BeO2 (beryllium peroxide) (Fm-3m) was studied in ML-r²SCAN, where its transverse sound speed equals 5.96 km/s.
LaNi2BiAs (Pmn21) was studied in ML-r²SCAN, where its transverse sound speed equals 2.08 km/s.
Within ML-r²SCAN, CaNi2B2Te (Pc) is found to have a transverse sound speed of 2.67 km/s.
C13H22O3 (P21) was studied in ML-r²SCAN, where its transverse sound speed equals 2.21 km/s.
ScMg2Ir (I4/mmm) was studied in ML-r²SCAN, where its transverse sound speed equals 2.58 km/s.
Hg2NCl2 (C2/m) was studied in ML-r²SCAN+rVV10, where its transverse sound speed equals 1.21 km/s.
Within ML-r²SCAN, La3VFe2As6Ru3 (I-4m2) is found to have a transverse sound speed of 2.35 km/s.
ScNbCr2C3 (Cmce) was studied in ML-r²SCAN, where its transverse sound speed equals 4.55 km/s.
Within ML-r²SCAN+rVV10, ZrTa3VSnPt2Au (Pmmn) is found to have a transverse sound speed of 2.28 km/s.
Within ML-r²SCAN, RaThHg2Tl2 (P-6m2) is found to have a transverse sound speed of 1.40 km/s.
Within ML-r²SCAN+rVV10, K4HgCl6 (P4/mnc) is found to have a transverse sound speed of 1.85 km/s.
Cs2OSeCl4 (Cmcm) was studied in ML-r²SCAN, where its transverse sound speed equals 1.46 km/s.
Sc2GeTe (Pmmn) was studied in ML-r²SCAN, where its transverse sound speed equals 2.92 km/s.
Ni9Ge2Sb (P4/mmm) was studied in ML-r²SCAN, where its transverse sound speed equals 3.12 km/s.
Within ML-r²SCAN, VNbB2 (Amm2) is found to have a transverse sound speed of 5.79 km/s.
Within ML-r²SCAN, K5Mn24 (I-43m) is found to have a transverse sound speed of 2.66 km/s.
Within ML-r²SCAN, Yb3U2Zn5 (P4/nmm) is found to have a transverse sound speed of 1.91 km/s.
Yb5Re2O12 (C2/m) was studied in ML-r²SCAN, where its transverse sound speed equals 2.76 km/s.
Within ML-r²SCAN+U, YSc(AsO4)2 (I-4m2) is found to have a transverse sound speed of 3.77 km/s.
Within ML-r²SCAN, La4Al3Sn (Pmm2) is found to have a transverse sound speed of 2.32 km/s.
Within ML-r²SCAN+rVV10, RbPrO2 (Fd-3m) is found to have a transverse sound speed of 2.81 km/s.
Within ML-r²SCAN, Th2O(AsO4)2 (Cmce) is found to have a transverse sound speed of 2.53 km/s.
Within ML-r²SCAN+U, LiAc2CoNi2O8 (P-1) is found to have a transverse sound speed of 3.17 km/s.
Within ML-r²SCAN+rVV10, ThCuP2Se6 (P-31c) is found to have a transverse sound speed of 1.50 km/s.
Fe3Ir4PdO20 (P-62m) was studied in ML-r²SCAN+U, where its transverse sound speed equals 3.05 km/s.
Y5Fe2Ag (I4/mcm) was studied in ML-r²SCAN, where its transverse sound speed equals 1.73 km/s.
Ru9In7Sn8 (Fm-3m) was studied in ML-r²SCAN, where its transverse sound speed equals 2.55 km/s.
La2CoSi (Amm2) was studied in ML-r²SCAN, where its transverse sound speed equals 1.74 km/s.
Within ML-r²SCAN, SrPd2O4 (P21/m) is found to have a transverse sound speed of 2.42 km/s.
Within ML-r²SCAN+U, Y2NiPdO6 (C2/m) is found to have a transverse sound speed of 3.03 km/s.
Within ML-r²SCAN, RbZn4(ScO3)3 (P2/c) is found to have a transverse sound speed of 3.23 km/s.
La2FTe (R-3m) was studied in ML-r²SCAN+rVV10, where its transverse sound speed equals 2.16 km/s.